At the ML-r2SCAN with HSE06 band edges level, PdGa deposited on 4H-SiC(0001) (remark: this method failed a lab check) shows an electron barrier of 1.6 eV.

At the ML-r²SCAN level, Mo3Ta7W14(11-20) surface (R3c) shows an adsorption energy of H by r2SCAN of -1.0 eV.

At the ML-HSE06 level, HoNa3O8P2(10-1) surface (P21/m) (from the bulk band edges) (remark: 4f levels left out) shows an ionization potential of 6.8 eV.

According to ML-DD-r2SCANH with spin-orbit coupling, Sr4Zr3HfO12 (P-1) has a predicted band gap of 6.3 eV.

At the ML model of a dielectric-dependent hybrid with spin–orbit coupling level, the AgNbO3/SrTiO3 heterojunction on a (001) GdScO3 substrate (remark: this method failed a lab check) shows an electron barrier from the first layer into the second of 0.6 eV.

At the ML-r2SCAN+rVV10 level, P63/mmc NbSe2(0001) on P-3m1 SrMg2N2(0001), fit 2 (remark: this method failed a lab check) shows a work of separation of 0.9 J/m².

According to ML-r²SCAN, a neutral O vacancy in AlInO6W (P-31c) (O-rich limit) has a formation energy of 4.9 eV.

At the ML-r2SCAN+rVV10 level, BrI4Li5(01-11) surface (P3m1) shows a surface energy of 0.2 J/m2.

According to ML-HSE06, FMoNiO4Rb (C2/c) has a predicted band gap of 4.7 eV.

At the ML-r2SCAN+rVV10 level, Sr3GaP3 (Pnma) shows a predicted band gap of 0.9 eV.

According to ML-r2SCAN+rVV10, amorphous Sb48S22Te30 (remark: a learned potential made the glass) has a Young's modulus of 22 GPa.

At the ML-r2SCAN+rVV10 level, silicon zinc oxide glass (Si0.75Zn0.25O1.75) (remark: a learned potential made the glass) shows a Young's modulus of 61 GPa.

At the ML-HSE06 level, an O vacancy in O7Sc2Sn2 (C2/m) (remark: further charges may be stable) shows a transition level above valence band (0/-1) of 4.5 eV.

According to ML-r2SCAN+rVV10, amorphous Sr66Cu22Si12 oxide (remark: a learned potential made the glass) has a Young's modulus of 59 GPa.

According to ML-r2SCAN+rVV10, silicon boron magnesium oxide glass (Si0.45B0.35Mg0.2O1.625) (remark: a learned potential made the glass) has a formation energy of -2.8 eV/atom.

At the ML-r2SCAN+U+rVV10 level, the (100) surface of Ni3(PO4)2·8H2O (C2/m) shows an ionization potential of 6.1 eV.